ML estimates for real and hypothetical materials (not calculations).

When tin cadmium telluride (Sn2CdTe) [P4mm] is calculated with ML-r2SCAN+rVV10, the longitudinal sound speed is 3.03 km/s.

When the La-In-Bi compound LaInBi2 [P4/mmm] is calculated with ML-r2SCAN+rVV10, the longitudinal sound speed is 2.95 km/s.

When the Rh-Ti-Zn-Au compound RhTiZnAu [P4mm] is calculated with ML-r²SCAN, the longitudinal sound speed is 4.51 km/s.

When cesium rubidium cobalt fluoride (Cs2RbCoF6) [Immm] is calculated with ML-r2SCAN+U, the longitudinal sound speed is 3.48 km/s.